Calculated results with some random noise added

[approximate DFT-HSE06] zincblende GaAs in F-43m, beryllium-hydrogen pair (Be_Ga–H_i): binding energy (positive if they attract) (between neutral defects) = 2.37 eV
[approximate DFT-HSE06] hexagonal BN, silicon substituting for boron: transition level below conduction band (+1/0) = 2.52 eV
[approximate DFT-HSE06] cubic Y2O3 in Ia-3, Si on Y's site next to a vacancy of O: transition level above valence band (+2/+1) = 4.02 eV
[approximate DFT-HSE06] alpha-GaN, carbon-indium pair (C_N–In_Ga): binding energy (positive if they attract) (C_N(-1) + In_Ga(0) → C_N–In_Ga(-1)) = -0.2 eV
[approximate DFT-HSE06] 4H-SiC in P6_3mc, vacancy-oxygen pair (V_Si–O_i) (remark: v_Si–O_i(-2) can rearrange into a lower defect; v_Si–O_i can rearrange into a lower defect): transition level above valence band (-1/-2) = 2.93 eV
[approximate DFT-HSE06] beta-Ga2O3 in C2/m, aluminum-nitrogen pair (Al_Ga–N_O): binding energy (positive if they attract) (Al_Ga(0) + N_O(-1) → Al_Ga–N_O(-1)) = -0.35 eV
[approximate DFT-HSE06] InGaZnO4 in P2/m, W on In's site next to a vacancy of In, an ordered alloy (remark: W_In(+3) may not be converged): binding energy (positive if they attract) (W_In(+3) + v_In(-1) → W_In–v_In(+2)) = 1.94 eV
[approximate DFT-HSE06] C in Fd-3m, vacancy-vacancy pair (V_C–V_C): binding energy (positive if they attract) (between neutral defects) = 3.47 eV
[approximate DFT-HSE06] o-HfO2 in Pca2_1, silicon-zirconium pair (Si_Hf–Zr_Hf): binding energy (positive if they attract) (Si_Hf(-2) + Zr_Hf(0) → Si_Hf–Zr_Hf(-2)) = -0.01 eV
[approximate DFT-HSE06] HfZrO4 in Pc, La on Hf's site next to Mg on Hf's site, an ordered alloy (remark: the host may rearrange around Mg_Hf(0)): binding energy (positive if they attract) (between neutral defects) = 1.91 eV
[approximate DFT-HSE06] diamond cubic Si, palladium-hydrogen pair (Pd_Si–H_i): transition level above valence band (0/-1) = 1.2 eV